ML-r2SCAN gives Ni2Sn3P (Pn-3m) a cohesive energy of 3.87 eV/atom. ML-r2SCAN gives V6Cr5Ru (#71) a cohesive energy of 4.42 eV/atom. ML-r²SCAN+rVV10 predicts that SrAgTe2 (#98) has a cohesive energy of 3.44 eV/atom. ML-r²SCAN+rVV10 gives Li2PbCaS4 (#121) a cohesive energy of 3.80 eV/atom. ML-r2SCAN predicts that ZrRu4Si2 (#136) has a cohesive energy of 6.31 eV/atom. ML-r2SCAN gives Sc5Be10Ag3Pd2 (#166) a cohesive energy of 3.97 eV/atom. ML-r2SCAN predicts that Y8Fe3Ni9Sn8 (#160) has a cohesive energy of 4.67 eV/atom. ML-r2SCAN gives Be4Ca5As6Bi (#216) a cohesive energy of 3.64 eV/atom. ML-r2SCAN gives PrCo2Sn4RhC4 (#216) a cohesive energy of 5.22 eV/atom. ML-r2SCAN predicts that Pd3Ir3GaGe2 (#189) has a cohesive energy of 5.23 eV/atom. ML-r2SCAN predicts that Sc2GaGe2 (#71) has a cohesive energy of 4.40 eV/atom. ML-r²SCAN+rVV10 gives C22H28PtN4O6 (#2) a cohesive energy of 4.81 eV/atom. ML-r²SCAN+rVV10 predicts that K2PuCl4F2 (C2/m) has a cohesive energy of 4.09 eV/atom. ML-r2SCAN predicts that CaCu2Co9 (C2) has a cohesive energy of 4.32 eV/atom. ML-r2SCAN predicts that Cu6ZnSi (#25) has a cohesive energy of 3.74 eV/atom. ML-r²SCAN+rVV10 predicts that KLaSiS4 (#4) has a cohesive energy of 4.85 eV/atom. ML-r²SCAN+rVV10 predicts that LaMgGa3 (I-4m2) has a cohesive energy of 3.61 eV/atom. ML-r²SCAN+rVV10 predicts that MoTe4O5F20 (#2) has a cohesive energy of 3.61 eV/atom. ML-r2SCAN predicts that K4ZnW3O12 (#2) has a cohesive energy of 5.44 eV/atom. ML-r²SCAN+rVV10 gives TiVW2S8 (#25) a cohesive energy of 5.33 eV/atom. ML-r2SCAN gives La5U10V18Ni2Pd (#47) a cohesive energy of 4.92 eV/atom. ML-r2SCAN predicts that InCu3Ni8Ag4Au11 (#38) has a cohesive energy of 3.70 eV/atom. ML-r²SCAN+rVV10 gives NiAuTe2 (#166) a cohesive energy of 3.50 eV/atom. ML-r2SCAN gives SrPd2ZnAs2 (#164) a cohesive energy of 3.55 eV/atom. ML-r²SCAN+rVV10 gives C2HAg2ClN2Se2 (#14) a cohesive energy of 4.09 eV/atom. ML-r2SCAN gives Tl3NbSe4 (I-43m) a cohesive energy of 3.53 eV/atom. ML-r2SCAN gives As3Ni (#12) a cohesive energy of 3.42 eV/atom. ML-r2SCAN predicts that Sc14Ni22PdRu7 (P2/m) has a cohesive energy of 5.15 eV/atom. ML-r2SCAN gives CaSc2Tl2 (I4/mmm) a cohesive energy of 3.18 eV/atom. ML-r2SCAN gives Ce2IrSi3 (#191) a cohesive energy of 5.78 eV/atom. ML-r2SCAN gives Ag6ZrF12 (#148) a cohesive energy of 3.73 eV/atom. ML-r2SCAN gives Ta5CN4 (Immm) a cohesive energy of 7.64 eV/atom.